Rough figures, taken from calculations and perturbed at random.

The approximate r²SCAN result for the ΔE (substituting for Ge in bulk Si0.75Ge0.25, relative to the main interface site) of tellurium occupying Ge or Si lattice sites at the interface of Si0.75Ge0.25 on (001)-oriented silicon (1.69×10¹⁴ per cm²) (remark: the alloy is an ordered stand-in) is 0.2 eV.
Result for a 4H-SiC channel with an a-SnO2 dielectric (remark: a learned potential made the glass), approximate r2SCAN with hybrid band edges level, Ev(4H-SiC) - Ev(SnO2): about 1.45 eV.
In approximate HSE06 + SOC, the Ev(Zn0.5625Mg0.4375S0.6875Te0.3125) - Ev(Hg0.4375Zn0.0625Mg0.5S) associated with a Zn0.5625Mg0.4375S0.6875Te0.3125/Hg0.4375Zn0.0625Mg0.5S heterostructure on GaAs(001) is 0.83 eV.
The table lists the approximate r2SCAN+rVV10 with HSE06 band edges Ev(PbFI) - Ev(BiOCl) for BiOCl on PbFI (remark: this method failed a lab check: barrier for holes) as about 1.0 eV.
The pairing energy (energy cost of separating the pair) for (Hf_Al–Y_Al) (q = +1) formed from Hf_Al (q = +1) + Y_Al (q = 0) for Hf on Al's site next to Y on Al's site in α-Al2O3 (R-3c), according to approximate PBE0, is about 0.2 eV.
